Properties predicted by machine learning

The (110) surface plane of NbCo₆Ag (space group Fm-3m) was studied in ML-DFT (r2SCAN), where its work function equals 4.34 eV. Within ML-DFT (r2SCAN), the (11-2) surface plane of Fe₇Ge₃ (space group C2/m) is found to have a work function of 4.58 eV. Within ML-DFT (r2SCAN), the (011) surface plane of Rh₂InSn₃ (space group Fmm2) is found to have a work function of 4.35 eV. The (100) surface plane of YSe (space group Fm-3m) was studied in ML-DFT (r2SCAN), where its work function equals 2.69 eV. The (001) surface of La6Ir3F2 (space group C2/m) was studied in ML-DFT (r2SCAN), where its work function equals 2.62 eV. The (001) surface plane of Y₅Ta₂AlS₉ (space group Pmm2) was studied in ML-r2SCAN+rVV10, where its work function equals 4.22 eV. The (01-11) surface of AcMg2Pd2 (space group P-3m1) was studied in ML-DFT (PBEsol), where its work function equals 3.21 eV. Within ML-DFT (r2SCAN), the (001) surface plane of MgZr₃Si₄Ru₄ (space group Pnma) is found to have a work function of 3.69 eV. The (100) surface plane of ScSiTe (space group P4/nmm) was studied in ML-DFT (r2SCAN), where its work function equals 4.45 eV. The (100) surface of Sc2Ti3Ge4 (space group Pnma) was studied in ML-DFT (r2SCAN), where its work function equals 3.64 eV. Within ML-DFT (r2SCAN), the (10-17) surface of Zn7Ag28Au (space group R-3m) is found to have a work function of 4.41 eV. Within ML-r2SCAN+rVV10, the (221) surface plane of NiSnS (space group P2₁3) is found to have a work function of 4.78 eV. The (010) surface plane of Sr₄ScN (space group P2₁/m) was studied in ML-DFT (r2SCAN), where its work function equals 2.66 eV. Within ML-DFT (r2SCAN), the (010) surface of YSc2Al4Rh (space group Pca21) is found to have a work function of 3.18 eV. Within ML-DFT (r2SCAN), the (010) surface plane of LaSb₄Si₂ (space group Cmmm) is found to have a work function of 4.41 eV. Within ML-DFT (r2SCAN), the (111) surface plane of Pd₈Cu₂Ge (space group C2/m) is found to have a work function of 4.73 eV.